Estimates, from a fitted model

ML-estimated band gap [eV]:
GeCl2 = 4.09
SrTeS₃ = 2.02
Cs2ZnSn1.8Ge1.2Te8 = 0.99
SmYS₃ = 2.21
P₂Rh₀.₈Au₀.₂ = 0.70
Ba₂GdSc₀.₂₅In₀.₇₅Se₅ = 2.24
Dy2MgSe6 = 1.25
K₂Ga₈Se₁₃ = 2.66